* Ag2InTe3 (Imm2): ML-rev-vdW-DF2 formation energy -0.1 eV/atom
* Fr2Bi2(SeO3)3F2 (Cm), F diffusing interstitially, ion charge: -1, path: the easiest: ML-HSE06 on a learned potential's paths migration barrier 0.3 eV
* amorphous In54Zn35Mg11 oxide: ML-r2SCAN+rVV10 (remark: a learned potential made the glass) density 6.2 g/cm³
* Ba4N11 (10-12) surface (P-3m1): ML-r2SCAN+rVV10 work function 2.1 eV
* BaHfSi3O9 (P-6c2), Ba migration by the interstitial mechanism, charge: 2, path: the easiest: ML-HSE06 on a learned potential's paths migration barrier 2.9 eV
* Ca5Sc4Cr6Ge10 (P-1), neutral V_Ca, Ca-rich: ML-r2SCAN meta-GGA formation energy 2.4 eV
* CaY8Pt7O24 (Fm-3m): ML-r2SCAN+U estimated band gap 0.0 eV
* LaIr5–AlN (000-1) interface: ML-r2SCAN with HSE06 band edges (remark: this method failed a lab check) electron barrier 2.9 eV
* InAs (110)/K3P (10-10): ML-r2SCAN+rVV10 (remark: this method failed a lab check) work of separation 0.6 J/m²
* Tm3InRh4 (01-18) surface (R-3m): ML-r2SCAN meta-GGA work function 3.8 eV
* ZrO2 with a crystalline Nb3ZrN4 metal gate: ML-r2SCAN meta-GGA (remark: a learned potential made the glass) unrelaxed work of separation 2.3 J/m²
* CaGeSe3 (P-1): ML-r2SCAN meta-GGA shear modulus 12 GPa